Surrogate-model predictions

Im-3m V(110) on Imm2 Cu2GeTe3(121) by ML-r2SCAN+rVV10 => work of separation 2.75 J/m²
hexagonal Sc2O2S(0001)/orthorhombic LaYO3(100) interface by ML-r2SCAN+rVV10 => work of separation 1.3 J/m²
I4/mmm NbGa3(001) on Fm-3m PbS(100) by ML-r2SCAN+rVV10 (remark: this method failed a lab check: work of separation) => work of separation 1.17 J/m²
fluorite-type NiSi2(111)/cubic V3Ge(111) interface by ML-r2SCAN+rVV10 => work of separation 4.1 J/m²
Tl(0001)/ZrO2-terminated BaZrO3(001) stack by ML-r2SCAN+rVV10 (remark: this method failed a lab check: a work of adhesion's change between two substrates) => work of separation 0.59 J/m²
R-3m MoB2(10-11) on F-43m CdS(110) by ML-r2SCAN+rVV10 (remark: this method failed a lab check: work of separation) => work of separation 2 J/m²
orthorhombic W2C(010)/TiO2(101) (I41/amd) interface by ML-r2SCAN+rVV10 (remark: this method failed a lab check: work of separation) => work of separation 2.39 J/m²
RuAl(110)/NaTaO3(001) stack by ML-r2SCAN+rVV10 (remark: this method failed a lab check: a work of adhesion's change between two substrates) => work of separation 1.41 J/m²